Estimates, from a fitted model

For each compound: ML-estimated refractive index n; ML-estimated bulk modulus K [GPa]; ML-estimated band gap [electronvolts]; ML-estimated heat of formation [eV/at.]
CsBaReCl7: 1.8, 16.8, 2.27, -1.78
NaZn4SbO7 (P63mc): 1.9, 128, 3.30, -1.81
Sr3Ga2Sn3O12: 1.9, 140, 3.88, -2.50
LiHO2: 1.5, 36.8, 3.35, -1.22
BaPtF6: 1.6, 42.5, 3.55, -2.61
Mg(NH3)2Br2: 1.7, 21.6, 5.62, -0.80
CoF6Pd: 1.9, 29.1, 1.99, -1.76
Dy3Co5O12: 2.4, 196, 1.62, -2.35
Be0.67Zn0.33Se: 2.4, 79, 3.93, -0.90
Sr0.9Ba0.1IF: 1.9, 32.4, 5.76, -3.12
K3PS3H4O15 (C2/m): 1.5, 28.8, 7.40, -1.80
CaMgMo2O6: 2.2, 164, 0.90, -2.54
Hf2Se4S11Br2 (P-1): 2.4, 17.4, 1.91, -0.60
CsCoBr3: 1.8, 15.8, 2.94, -1.31
(OH4)2TeCl6: 1.7, 11.6, 3.78, -0.77
CsK2Fe3P4BrO14: 1.7, 55, 2.94, -2.32
CaCoGeO4: 1.8, 113, 3.19, -2.26
GeS0.9Se0.1: 3.4, 36.4, 1.55, -0.34
SrTi6O13: 2.4, 157, 3.10, -3.32
Cs2MgMnF6: 1.5, 62, 7.04, -3.31
LaBi15O24: 2.6, 64, 3.02, -1.39
Bi2(SeO4)3: 2.0, 45.7, 3.60, -0.91
Ba2Tm2CO7: 1.9, 102, 5.41, -3.27
Ca3Al2Tl6Pt3O21: 2.4, 160, 1.91, -1.61
CrCl0.9Br2.1 (R-3): 2.2, 19.0, 1.69, -1.17
SrCuGe2O6: 1.8, 89, 2.87, -2.06
ScBF6: 1.4, 15.0, 9.14, -3.67
Pr3GdAl4O12: 2.0, 196, 6.25, -3.70
CuI2: 2.9, 17.6, 1.48, -0.23
Co(IO3)3: 2.1, 35.0, 3.08, -0.49
Ga2GeO5: 1.8, 135, 5.33, -2.16
MnSe2SbCl: 3.1, 35.1, 1.64, -0.71